Values estimated by a neural network for materials that may not exist (not simulated directly).

With ML-HSE, we obtain for FeAuO₂ (P4₁2₁2) a high-frequency dielectric constant ε∞ of 5.66.
Calculations on the (100) surface of Li2Sn2Te3 (P21/c) with ML-r2SCAN+rVV10 yield an E_vac − E_VBM of 4.38 eV.
Calculations on LiGa₂TaO₆ (R3̄) with ML-PBE0 yield a formation energy from the elements of -2.32 eV/atom.
Calculations on tetragonal FePt(001) on top of hexagonal BN(0001) with ML-r2SCAN+rVV10 with HSE06 band edges (remark: this method failed a lab check) yield an n-type Schottky barrier height of 2.50 eV.
With ML-r2SCAN+rVV10 with HSE06 band edges, we obtain for hexagonal WC(101̄1) on top of hexagonal AlN(0001)A (remark: this method failed a lab check) an n-type Schottky barrier height of 2.69 eV.
Calculations on Tl₂CoI₄ (P2₁/m) with ML-r2SCAN+U+rVV10 yield an effective mass of a hole (m*h) of 1.53 mₑ.
Calculations on LiBaFeF₆ (P3̄1c) with ML-r2SCAN+U yield a shear modulus μ of 21.3 GPa.
Calculations on Cs₃SrBiZrS₃ (P2₁) with ML-r²SCAN yield an isotopically pure average lattice thermal conductivity at 300 K (r2SCAN, BTE) of 0.35 W/(m·K).
With ML-r2SCAN on a learned potential's paths, we obtain for Mg migration by the vacancy mechanism in MgGa2O4 (Fd-3m) (charge: 2, path: the easiest) a migration barrier of 0.77 eV.
Calculations on Eu₂HgO₄ (Fd3̄m) with ML-r2SCANh yield an ε(0) of 16.6.
With an ML model of a dielectric-dependent hybrid+SOC, we obtain for the interface of SrZrO₃ with KTaO₃ on SrTiO₃(001) (remark: this method failed a lab check) a valence-band edge of SrZrO₃ above that of KTaO₃ of -0.10 eV.
With ML-r²SCAN, we obtain for AlFeCoIr₂Ru₇ (Cm) a shear modulus μ of 143 GPa.